Estimated by a model fitted to DFT

* zinc-blende ZnSe, +2 state of the interstitial Ti atom: ML-estimated r2SCAN migration energy 1.24 eV
* HfZrO4 (space group Pc), single Zr vacancy adjacent to Be at a site normally held by Zr, an ordered alloy: surrogate HSE06 defect-pair binding energy for Be_Zr(0) + v_Zr(0) → Be_Zr–v_Zr(0) 1.73 eV
* diamond, substitutional germanium on the carbon sublattice paired with a vacancy on the carbon site: ML-predicted HSE06 (remark: shallow levels aren't counted) thermodynamic charge transition level (0/-1) from the valence band 1.85 eV
* TaN (space group P-6m2), Sr_N bound to a nearest-neighbour N vacancy, WC-type: estimated r2SCAN hopping barrier for long-range diffusion 4.83 eV
* GeO2, interstitially diffusing Co carrying total charge +2, rutile: ML-r2SCAN migration barrier 0.67 eV
* diamond-cubic Ge, copper interstitial adjacent to vanadium on a lattice site: estimated HSE (remark: shallow levels aren't counted) trap level Et − Ev (2+/0) 0.05 eV
* bulk 2H-WS2, single Re atom replacing W with F on the S sublattice as its nearest neighbour: surrogate HSE06 binding energy (positive if they attract) (F_S(0) + Re_W(+1) → F_S–Re_W(+1)) 0 eV
* 4H-SiC, nearest-neighbour configuration of one Mo atom in place of a host C atom and the Cl_i defect: ML-HSE06 (remark: shallow levels aren't counted) transition level below conduction band (+3/+2) 2.22 eV
* zinc-blende GaAs (space group F-43m), substitutional Li on the Ga site paired with an extra H atom between lattice sites at nearest-neighbour distance: surrogate HSE06 binding energy with pair and constituents neutral 2.37 eV
* zinc-blende ZnTe, substitutional Nb on the Zn site immediately neighbouring the Zn monovacancy: ML-HSE06 (remark: shallow levels aren't counted) (-1/-2) level measured from the valence band maximum 1.84 eV
* bixbyite In2O3 (space group Ia-3), complex of substitutional Sc on the In sublattice and Zr substituting for In: ML-estimated HSE06 (remark: shallow levels aren't counted) +2/+1 thermodynamic level (from VBM) 0.1 eV
* bulk 2H-MoS2, Sn at a Mo site beside an In_Mo substitution: surrogate HSE06 binding energy (positive if they attract) (Fermi level at mid-gap) -0.42 eV
* cubic Y2O3 (space group Ia-3), single Ca atom replacing Y paired with Zn substituting for Y at nearest-neighbour distance: ML-HSE06 (remark: shallow levels aren't counted) transition level above valence band (0/-1) 1.29 eV
* beta-Si3N4, complex of an As_N substitution and Mg replacing a Si atom: ML-HSE06 binding energy (positive if they attract) (As_N(0) + Mg_Si(-1) → As_N–Mg_Si(-1)) 1.52 eV
* InGaZnO4 (space group P2/m), Nb_In-Co_i pair, an ordered alloy: ML-predicted HSE06 pair binding energy at total charge +3 -0.66 eV
* hafnon, HfSiO4, boron replacing a silicon atom paired with sulfur substituting for oxygen: ML-HSE06 binding energy (attraction positive) for B_Si(+1) + S_O(+2) → B_Si–S_O(+3) 4.56 eV